README: all listed values are machine-learned estimates of what the stated method would give and should not be cited as calculations or measurements. Some random noise has been added.

What does ML-predicted r²SCAN+rVV10 give for the relaxed interfacial work of separation of the Nb (110)/HfSi$_2$ (111) stack with nitrogen at an areal density of 13.2 nm^-2 between the layers (remark: this method has passed no lab check, and failed one on pairs that react)? 1.35 J/m2.
Result for the Bi (0001)/rutile-structured SiO$_2$ (110) junction incorporating a sheet density of 1.3e15 silicon atoms per cm² (remark: not checked against measurements), ML-predicted DFT (r2SCAN) level, relaxed separation energy per unit area: about 0.4 J/m2.
We report the ML-predicted DFT (r2SCAN) segregation energy (negative when the best interface site is more stable than a site inside the semiconductor) for the a-Lu$_2$O$_3$/Ge (100) interface with the scandium interstitial (remark: an idealized interface; a learned potential made the glass) as -4.1 eV.
The ML-predicted hybrid DFT (HSE06) result for the interstitial trapping energy of an extra zirconium atom between lattice sites bound to a complex of one vacancy and four P on adjoining lattice sites in α-Ge (remark: all defects neutral) is about 2.7 eV.
ML-predicted hybrid DFT (HSE06) incremental binding energy (separate cluster and interstitial minus the combined complex, all neutral) for one platinum atom in an interstitial position added to the dopant-decorated vacancy MgV in diamond-cubic Ge: 2.5 eV.
Entry for the In_B–In_B complex in cubic BAs: ML-predicted hybrid DFT (HSE06) binding energy (positive if they attract) (between neutral defects) = 0.0 eV.
Method: ML-predicted hybrid DFT (HSE06); property: binding energy (neutral defects, energy cost of separating the pair); structure: the Pt–Ga complex (Pt(i)–Ga(Si)) in zinc-blende SiGe (alloy in an ordered configuration); value: about 1.0 eV.
Density functional theory with ML-predicted DFT (r2SCAN) puts the interfacial segregation energy (energy at the preferred interface site, taking the semiconductor interior as zero) for a single nickel interstitial at the boundary between Ge (111) and a film of CoSi$_2$ (fluorite type) (remark: an idealized interface) at -1.4 eV.
